crystal; theory; result
trigonal SrZn₂P₂ (0001) on cubic AlAs (100); ML-r²SCAN+rVV10 with HSE06 band edges; Ev(SrZn₂P₂) - Ev(AlAs) 0.26 eV
cubic SrTiO₃ (100) on orthorhombic Ba₂PdF₆ (100); ML-r²SCAN+rVV10 with HSE06 band edges; Ev(SrTiO₃) - Ev(Ba₂PdF₆) 0.37 eV
F-43m InP(100) on P213 ZrOS(110); ML-r²SCAN+rVV10 with HSE06 band edges; Ev(InP) - Ev(ZrOS) 1.71 eV
R-3m ScAlCO(01-12) on Fm-3m Cs2PbCl6(110); ML-r²SCAN+rVV10 with HSE06 band edges; Ev(ScAlCO) - Ev(Cs₂PbCl₆) 2.28 eV